Mg<sub>4</sub>S<sub>3</sub>Se<sub>2</sub>Sn [R-3m] was studied in ML-DFT (r2SCAN), where its estimated lowest direct bandgap equals 1.9 eV.
Within ML-r2SCAN+rVV10, MgCdSi2P4 [P2221] is found to have an estimated lowest direct bandgap of 1.7 eV.
Within ML-r2SCAN+rVV10, Sc<sub>2</sub>Si<sub>2</sub>Te<sub>5</sub> [P1] is found to have an estimated lowest direct bandgap of 0.6 eV.
Within ML-hybrid DFT (HSE06), CuH<sub>13</sub>Mn<sub>13</sub>N<sub>3</sub>O<sub>3</sub> [P2<sub>1</sub>] is found to have an estimated lowest direct bandgap of 2.4 eV.
Within ML-hybrid DFT (HSE06), Ca6HfO8 [Fm-3m] is found to have an estimated lowest direct bandgap of 5.9 eV.
Within ML-DFT (r2SCAN), MgO<sub>6</sub>SiY<sub>2</sub> [R-3] is found to have an estimated lowest direct bandgap of 5.6 eV.
Cs<sub>3</sub>H<sub>18</sub>N<sub>9</sub>Y<sub>2</sub> [R-3c] was studied in ML-DFT (r2SCAN), where its estimated lowest direct bandgap equals 3.3 eV.
Within ML-DFT (r2SCAN), Gd<sub>2</sub>O<sub>5</sub>Ru [I4/m] is found to have an estimated lowest direct bandgap of 0.7 eV.
C12H19BO3 [P-1] was studied in ML-r2SCAN+rVV10, where its estimated lowest direct bandgap equals 4.0 eV.
As<sub>3</sub>O<sub>10</sub>SbV<sub>2</sub> [Cmc2<sub>1</sub>] was studied in ML-r2SCAN+U, where its estimated lowest direct bandgap equals 1.9 eV.
Cl<sub>10</sub>Mg<sub>3</sub>Rb<sub>4</sub> [C222<sub>1</sub>] was studied in ML-r2SCAN+rVV10, where its estimated lowest direct bandgap equals 5.8 eV.
Within ML-r2SCAN+rVV10, CaH<sub>10</sub>I<sub>2</sub>O<sub>10</sub>P<sub>4</sub> [P321] is found to have an estimated lowest direct bandgap of 4.0 eV.
LaCuSe2 [P-3m1] was studied in ML-r2SCAN+rVV10, where its estimated lowest direct bandgap equals 1.6 eV.
Bi14MoSe24 [I4/m] was studied in ML-DFT (r2SCAN), where its estimated lowest direct bandgap equals 0.4 eV.
RbInCr2O8 [P-3m1] was studied in ML-hybrid DFT (HSE06), where its estimated lowest direct bandgap equals 4.1 eV.
Within ML-r2SCAN+U+rVV10, Mn<sub>2</sub>O<sub>5</sub>Sn<sub>2</sub> [Pc] is found to have an estimated lowest direct bandgap of 1.3 eV.
AuO<sub>8</sub>P<sub>2</sub>Sc [C2/m] was studied in ML-DFT (r2SCAN), where its estimated lowest direct bandgap equals 2.0 eV.
BrGeH<sub>2</sub> [C2/m] was studied in ML-r2SCAN+rVV10, where its estimated lowest direct bandgap equals 3.6 eV.
Within ML-DFT (r2SCAN), Cs<sub>5</sub>O<sub>4</sub>Y [Pmmn] is found to have an estimated lowest direct bandgap of 2.4 eV.
Sr3Sc4O9 [P63/m] was studied in ML-DFT (r2SCAN), where its estimated lowest direct bandgap equals 4.0 eV.
Within ML-hybrid DFT (HSE06), FFeLiNaO<sub>4</sub>Sb [Pnma] is found to have an estimated lowest direct bandgap of 2.0 eV.
S<sub>3</sub>Sb [C2] was studied in ML-r2SCAN+rVV10, where its estimated lowest direct bandgap equals 1.8 eV.
SrV2PtS4O4 [C2/m] was studied in ML-hybrid DFT (HSE06), where its estimated lowest direct bandgap equals 1.8 eV.
Within ML-DFT (r2SCAN), AsO<sub>18</sub>Pd<sub>4</sub>V<sub>3</sub> [P1] is found to have an estimated lowest direct bandgap of 1.2 eV.